Approximate values from a learned model for possibly hypothetical materials.

| Crystal | Symmetry | Case | Functional | WF [eV] |
|---|---|---|---|---|
| CsTh2Te6 | Amm2 | (010) surface plane | ML-r2SCAN | 2.9 |
| Ni2GaGe2 | P-3m1 | (10-10) surface | ML-r2SCAN | 4.6 |
| Mo2Ga4Al3 | C2/m | (311) surface plane | ML-r2SCAN | 4.4 |
| Chevrel-phase TbMo6S8 | - | (01-12) surface plane | ML-r2SCAN | 5.1 |